This document contains no calculations or measurements, only machine-learned estimates of what each named method would give. Some random noise has been added.

When the Ti_i defect sitting between the Ag film and the Si(110) surface (remark: an idealized interface) is treated with ML-r2SCAN, the interface segregation energy is -1.53 eV.
Going by ML-r2SCAN, the best-site segregation energy for Ag at an interstitial site at the interface of Ge(001) with an overlayer of YPb3 (relaxed from COD 1522335) (remark: an idealized interface) should be -2.4 eV.
For a system consisting of In on a host lattice site at the Si(111) face beneath a layer of Zr (remark: an idealized interface), the ML-r2SCAN segregation energy is -1.1 eV.
ML-r2SCAN | interstitial Co at the interface that Si(001) forms with Y5Sn3 (relaxed from COD 1527516) (remark: an idealized interface) | interfacial segregation energy (energy at the preferred interface site, taking the semiconductor interior as zero) | -1.7 eV
In the case of a single Te atom replacing Si at the interface between ScPd3 and Si(001) (remark: an idealized interface), the interfacial dopant segregation energy from ML-r2SCAN is -2.0 eV.
Here the interfacial dopant segregation energy for Zr at an interstitial site at the junction of NiGa and SiGe(001) (remark: an idealized interface) is given by ML-r2SCAN as -2.3 eV.
The value we adopt for the ML-r2SCAN bulk-to-interface segregation energy of interstitial C where Ti3Ga (relaxed from COD 1523233) meets Si(111) (remark: an idealized interface) is about -3.0 eV.
The interfacial dopant segregation energy obtained with ML-r2SCAN for Al occupying one Ge site at an interface site in the Sn (white tin)/Ge(111) stack (remark: an idealized interface) is about 0.0 eV.
ML-r2SCAN puts the segregation energy (dopant energy at the best interface site minus that inside the semiconductor) for interstitial Mn placed at the Hf3Si2-on-Si(111) interface (remark: an idealized interface) at -2.7 eV.
Our ML-r2SCAN estimate of the segregation energy (dopant energy at the best interface site minus that inside the semiconductor) for B at a site normally held by Si at the interface of Sr on SiGe(001) (remark: an idealized interface) is -0.1 eV.
Checked the ML-r2SCAN bulk-to-interface segregation energy for an interstitial B atom at the junction of Hf2Au (relaxed from COD 1510176) and Ge(110) (remark: an idealized interface) and got about -4.0 eV.
